ML-DFT (r2SCAN) predicts that Zr3Pd2AuCu3 [P-62m] has an E of 131 GPa. ML-DFT (r2SCAN) predicts that Ni₁₂Al₂DyAs₃Se₆ [Fmmm] has an E of 118 GPa. ML-DFT (r2SCAN) gives W₂CeSi₄N₉ [P3m1] an E of 208 GPa. ML-DFT (r2SCAN) predicts that Zn₁₂Ag [Fm-3m] has an E of 105 GPa. ML-DFT (r2SCAN) predicts that Pd₃CaGe [P4mm] has an E of 102 GPa. ML-DFT (r2SCAN) gives RhIr7 [Fm-3m] an E of 559 GPa. ML-DFT (r2SCAN) gives Ru₆CsO₆N₃ [P-31m] an E of 82 GPa. ML-r²SCAN+U gives Zn₂MgTe₃ [I-43m] an E of 51 GPa. ML-DFT (r2SCAN) gives CaAu3 [Pmmn] an E of 59 GPa. ML-r²SCAN+D4 predicts that SrGeSb₂ [I-42d] has an E of 26.7 GPa. ML-DFT (r2SCAN) gives ReLaSr₂O₆ [C2/m] an E of 110 GPa. ML-DFT (r2SCAN) predicts that HfNi₁₂Sr₂₆O₄₀ [Cm] has an E of 143 GPa. ML-DFT (r2SCAN) predicts that Y3NbN4 [Cmmm] has an E of 357 GPa. ML-r²SCAN+U gives MoV₂SnO₁₀ [P2₁] an E of 67 GPa. ML-r²SCAN+D4 predicts that Bi4Ta4O15Cl2 [P-1] has an E of 136 GPa. ML-DFT (r2SCAN) predicts that Pt₃SiAl₁₂ [P4/mmm] has an E of 127 GPa. ML-DFT (r2SCAN) gives Pb₃K₂F₈ [C2/m] an E of 22.6 GPa. ML-DFT (r2SCAN) gives Ag₄NiSe₈ [P3m1] an E of 36.6 GPa. ML-r²SCAN+rVV10 predicts that CaGe₅P₆Se₁₈ [Pc] has an E of 32.2 GPa. ML-r²SCAN+rVV10 predicts that Yb₆SiIn₃ [P2₁/m] has an E of 67 GPa. ML-r²SCAN+U gives Ti₃LiCl₈ [Cm] an E of 28.2 GPa. ML-DFT (r2SCAN) predicts that Li5Y2Mg5B6P6 [P3m1] has an E of 139 GPa. ML-DFT (PBEsol) gives GaSc₄C₂ [Cmcm] an E of 166 GPa. ML-DFT (r2SCAN) gives MnCr₂V₃ [P4/mmm] an E of 165 GPa.